Surrogate-model predictions for known or invented materials:

## La6Bi2InSe3 in C2/m
ML-r2SCAN+rVV10 results
ωp: 2.33 eV

## Ni4Rh3Zn in I4/mmm, Rh and Ni on each other's sites, charge: 0
ML-r2SCAN results
swap energy ΔE_swap for two nearby atoms: -0.09 eV

## Sr-Ir-Pd-Al compound SrIrPdAl₅ in No. 44
ML-r2SCAN results
formation energy per atom: -0.71 eV per atom

## interface between YPb₃ and 4H-SiC(0001̄)
ML-r2SCAN results
γ_int: 1.31 J/m2

## Sb in Ti at 750 K
ML-r2SCAN results
grain boundary segregation free energy: -0.30 eV

## Hf-Cu-In compound Hf₂CuIn in No. 139, (1 1 2)-oriented surface
ML-r2SCAN results
surface energy per unit area: 1.62 J/m2

## Cu3Au(111) on Sc2Si2O7(111) (thortveitite structure)
ML-r2SCAN+rVV10 results
remark: this method failed a lab check
ideal work of separation: 0.72 J/m2

## melt-quenched amorphous TaAgTe (atomic ratio Ta:Ag:Te = 36:8:56)
ML-r2SCAN+rVV10 results
remark: a learned potential made the glass
tensile modulus: 42.6 GPa

## NaPb₂HoO₆ (sodium lead holmium oxide) in No. 26, N substitutional on O (N_O)
ML-r2SCAN with HSE06 band edges results
remark: further charges may be stable; 4f levels left out
(0/+1) donor level above the valence band: 1.48 eV

## Y₇In₃I₂ (yttrium indium iodide) in No. 65
ML-r2SCAN+rVV10 results
G-modulus: 28.5 GPa

## Sr-Pd-Ir compound SrPdIr in No. 74, (1 0 1)-oriented surface
ML-r2SCAN results
S adsorption energy (r2SCAN): -3.02 eV

## Sc₂SrTe₄ (scandium strontium telluride) in No. 227
ML-r2SCAN+rVV10 results
remark: without LO-TO splitting
highest phonon wavenumber at q = 0 (without LO–TO splitting): 242 cm^-1

## CoBi₂SbSe₄ in No. 185, Bi self-interstitial (Biᵢ), under the most favorable growth conditions for the defect
ML-r2SCAN+rVV10 with HSE06 band edges results
remark: further charges may be stable
defect formation energy at mid-gap: 1.59 eV

## crystalline WZr on amorphous HfO2 with 4.5 O/nm² between them
ML-r2SCAN results
remark: a learned potential made the glass; this method failed a lab check
WF_eff: 3.70 eV

## LaMgAsO in No. 2, vacancy on the La sublattice (V_La)
ML-HSE06 results
remark: further charges may be stable
(−1/0) acceptor level above the valence band: 0.30 eV

## RbKLiAlF₆ in No. 62
ML-r2SCAN results
ε∞ (r2SCAN): 1.99